According to an ML model of the study of a defect (r2SCAN, against HSE06's band edges), H in an interstitial position in Cs3S3Tm [C2/m] (remark: further charges may be stable) has a defect's formation energy in mid-gap, under the growth that favours it of 1.15 eV.

At the ML-r2SCAN with HSE06 band edges level, H in an interstitial position in BaHfO8P2 [C2/m] (in the growth regime where the defect forms most readily) (remark: further charges may be stable) shows a formation energy with Fermi level in mid gap of 1.13 eV.

According to ML-r2SCAN with HSE06 band edges, a Li monovacancy in LiMnS7Tb3 [P63] (in the growth regime where the defect forms most readily) (remark: further charges may be stable) has a formation energy with Fermi level in mid gap of 0.67 eV.

According to ML-r2SCAN with HSE06 band edges, a Zr self-interstitial in Cs4O12Zr5 [P-3m1] (in the growth regime where the defect forms most readily) (remark: further charges may be stable) has a formation energy with Fermi level in mid gap of -0.80 eV.

According to ML-r2SCAN with HSE06 band edges, Mg at the La position in La2S5Sn [Pbam] (in the growth regime where the defect forms most readily) (remark: further charges may be stable) has a formation energy with Fermi level in mid gap of 1.30 eV.

According to ML-r2SCAN+rVV10 with HSE06 band edges, N at the S position in ordered MgTe0.75S0.25 [Pmn21] (in the growth regime where the defect forms most readily) (remark: further charges may be stable) has a formation energy with Fermi level in mid gap of 0.84 eV.

At the ML-r2SCAN+rVV10 with HSE06 band edges level, a Bi antisite on the Si site in Bi2O11Si4 [Pca21] (in the growth regime where the defect forms most readily) (remark: further charges may be stable) shows a formation energy with Fermi level in mid gap of 1.91 eV.

According to ML-r2SCAN with HSE06 band edges, a Pb monovacancy in Au3O6Pb [R-3] (in the growth regime where the defect forms most readily) (remark: further charges may be stable) has a formation energy with Fermi level in mid gap of 2.15 eV.

According to an ML model of the study of a defect (r2SCAN+rVV10, against HSE06's band edges), N at the Te position in Be4CdTe5 [I-4m2] (remark: further charges may be stable) has a defect's formation energy in mid-gap, under the growth that favours it of 1.69 eV.

At the ML model of the study of a defect (r2SCAN, against HSE06's band edges) level, Cl at the O position in K2O [Fm-3m] (remark: further charges may be stable) shows a defect's formation energy in mid-gap, under the growth that favours it of 0.97 eV.

At the ML-r2SCAN+rVV10 with HSE06 band edges level, a Sr antisite on the S site in Dy2S4Sr [Pnma] (in the growth regime where the defect forms most readily) (remark: further charges may be stable) shows a formation energy with Fermi level in mid gap of 1.96 eV.

At the ML-r2SCAN with HSE06 band edges level, C at the O position in Ba3O5Si [I4/mcm] (in the growth regime where the defect forms most readily) (remark: further charges may be stable) shows a formation energy with Fermi level in mid gap of 3.26 eV.

According to ML-r2SCAN with HSE06 band edges, Er at the La position in LaO3Y [Pnma] (in the growth regime where the defect forms most readily) (remark: further charges may be stable) has a formation energy with Fermi level in mid gap of 0.60 eV.

At the ML-r2SCAN+rVV10 with HSE06 band edges level, Bi vacancy in KBiS2 [R-3m] (in the growth that favours it most) (remark: further charges may be stable) shows a formation energy with Fermi level in mid gap of 1.88 eV.

At the ML-r2SCAN with HSE06 band edges level, a Tb antisite on the Rb site in AsRbSeTb2Te [P-3m1] (in the growth regime where the defect forms most readily) (remark: further charges may be stable) shows a formation energy with Fermi level in mid gap of 0.50 eV.

According to an ML model of the study of a defect (r2SCAN, against HSE06's band edges, with one trapped carrier's self-interaction removed), In at the Y position in CaIrO6Y2 [P21/c] (remark: further charges may be stable) has a defect's formation energy in mid-gap, under the growth that favours it of 0.51 eV.

At the ML-r2SCAN with HSE06 band edges level, H in an interstitial position in BiLiMoO6Sr [Pna21] (in the growth regime where the defect forms most readily) (remark: further charges may be stable) shows a formation energy with Fermi level in mid gap of 0.39 eV.

At the ML-r2SCAN with HSE06 band edges level, Cl at the O position in BiBrO2Sr [Cmcm] (in the growth regime where the defect forms most readily) (remark: further charges may be stable) shows a formation energy with Fermi level in mid gap of 1.95 eV.

At the ML model of the study of a defect (r2SCAN, against HSE06's band edges) level, Na in an interstitial position in Bi6MoO12 [R-3] (remark: further charges may be stable) shows a defect's formation energy in mid-gap, under the growth that favours it of 0.75 eV.

According to ML-r2SCAN with HSE06 band edges, Li at the Mg position in HgMg2SSe2 [Cmc21] (in the growth regime where the defect forms most readily) (remark: further charges may be stable) has a formation energy with Fermi level in mid gap of 0.33 eV.

At the ML model of the study of a defect (r2SCAN, against HSE06's band edges, with one trapped carrier's self-interaction removed) level, Ti at the Nb position in In3La2NbO12Pt [P-1] (remark: further charges may be stable) shows a defect's formation energy in mid-gap, under the growth that favours it of -0.49 eV.

At the ML-r2SCAN with HSE06 band edges level, Se on P's site in AlSiP [P3m1] (in the growth that favours it most) (remark: further charges may be stable) shows a formation energy with Fermi level in mid gap of 0.05 eV.

At the ML-r2SCAN with HSE06 band edges level, Hf vacancy in K2Hf(PO4)2 [P-3] (in the growth that favours it most) (remark: further charges may be stable) shows a formation energy with Fermi level in mid gap of 2.90 eV.

At the ML model of the study of a defect (r2SCAN, against HSE06's band edges) level, N at the O position in GaLiO6Ti2 [C2/m] (remark: further charges may be stable) shows a defect's formation energy in mid-gap, under the growth that favours it of 2.37 eV.